Predictions of a model fitted to DFT for real and hypothetical materials

ML-r2SCAN+rVV10 with HSE06 band edges predicts that the PtTe2/ML MoSe2 junction (remark: this method failed a lab check) has a Schottky barrier to the conduction band of 0.6 eV.
ML-r2SCAN+rVV10 with HSE06 band edges gives the CuZn (110)/ML SnO junction (remark: this method failed a lab check) a Schottky barrier to the conduction band of 1.4 eV.
ML-r2SCAN+rVV10 with HSE06 band edges predicts that the CuZn (110)/ML HfS2 junction (remark: this method failed a lab check) has a Schottky barrier to the conduction band of 0.3 eV.
ML-r2SCAN+rVV10 with HSE06 band edges predicts that the Td-MoTe2/ML Sb2Te3 junction (remark: this method failed a lab check) has a Schottky barrier to the conduction band of 0.3 eV.